| crystal | symmetry | system | theory | remark | transition level above valence band (0/-1) [eV] |
|---|---|---|---|---|---|
| InLi2RhTe4 | I-4 | Mg on the In site (Mg_In) | ML-HSE06 | further charges may be stable | 0.12 |
| aluminum niobate (AlNbO4) | C2/m | Ni on the Nb site (Ni_Nb) | ML-HSE06 | further charges may be stable | 1.55 |
| benitoite-type BaO9Si4 | - | N on the O site (N_O) | ML-r2SCAN with HSE06 band edges | further charges may be stable | 2.16 |
| BaMoN2 | P63/mmc | N vacancy | ML-HSE06 | further charges may be stable | 0.58 |
| Li4GeO4 | Cmcm | Fe on Li's site | ML-HSE06 | further charges may be stable | 5.85 |
| Ca2CrO7Te | P2_1 | Sb on the Te site (Sb_Te) | ML-r2SCAN with HSE06 band edges | further charges may be stable | 2.03 |
| BaMg2P2 | P-3m1 | C on the P site (C_P) | ML-r2SCAN+rVV10 with HSE06 band edges | further charges may be stable | 0.79 |
| GeSiTe3 | R3 | Ge self-interstitial (Ge_i) | ML-HSE06 | further charges may be stable | 1.07 |
| Al3As4In | P-43m | C on the As site (C_As) | ML-HSE06 | further charges may be stable | 0.07 |
| Ho3Cu3Sb4 | I-43d | Sb vacancy | ML-DD-RSH-CAM | further charges may be stable; 4f levels left out | 0.54 |
| GaAl7P8 | Cm | P on Ga's site | ML-DD-RSH-CAM | further charges may be stable | 2.39 |
| Ba2CaTeO6 | Fm-3m | N on O's site | ML-HSE06 | further charges may be stable | 2.34 |